* Mn3SiNi2Ge2W (I-4), (100) surface: ML-r²SCAN+rVV10 surface energy 2.09 J/m2